Output of a DFT surrogate for materials that may not exist (not first-principles results):

Calculations on KMo2(PO4)3 [#5] with ML-r2SCAN+U yield an estimated gap slope with log volume of -0.97 eV. Calculations on BaZnCoTaO6 [#14] with ML-r2SCAN+U yield an estimated gap slope with log volume of -0.56 eV. With ML-r²SCAN, we obtain for LiSb5O8 [#2] an estimated gap slope with log volume of 2.17 eV. Calculations on Mn2GaCr3O8 [#166] with ML-r²SCAN yield an estimated gap slope with log volume of -0.32 eV. Calculations on TlGdMnSe3 [#63] with ML-r2SCAN+rVV10 yield an estimated gap slope with log volume of 1.65 eV. Calculations on TlCd2F5 [Cmcm] with ML-r²SCAN yield an estimated gap slope with log volume of 2.08 eV. Calculations on Mg5MnS6 [#12] with ML-r2SCAN+U yield an estimated gap slope with log volume of 2.49 eV. With ML-r2SCAN+rVV10, we obtain for Ra4SiGeS8 [#62] an estimated gap slope with log volume of 0.14 eV. With ML-r²SCAN, we obtain for BaZnIrO5 [#15] an estimated gap slope with log volume of 0.44 eV. With ML-r2SCAN+rVV10, we obtain for Si3As2S3 [#44] an estimated gap slope with log volume of 1.82 eV. Calculations on scandium(III) sulfide [#166] with ML-r2SCAN+rVV10 yield an estimated gap slope with log volume of 3.99 eV. With ML-r2SCAN+U, we obtain for FeSnVO6 [#102] an estimated gap slope with log volume of -0.43 eV.